These calculated values have been blurred a little, so none is exact

- rutile SnO2, first-neighbour pair formed by a single N atom replacing O and the Sb_Sn substitutional defect: approximate HSE06 binding energy (positive if they attract) (Fermi level at the conduction band's bottom) 1.02 eV
- monoclinic ZrO2, 1NN complex of substitutional Ga on the Zr site with the Ge-on-Zr substitution: approximate HSE06 binding energy (positive if they attract) (Ga_Zr(0) + Ge_Zr(0) → Ga_Zr–Ge_Zr(0)) 0.03 eV
- wurtzite AlN, complex of a Zr_Al substitution and a H interstitial: approximate HSE06 binding energy of the -1 complex 1.11 eV
- monoclinic HfO2, Zr_Hf substitutional defect and one O atom in an interstitial position on neighbouring sites: approximate HSE06 complex binding energy with E_F at mid-gap 0.25 eV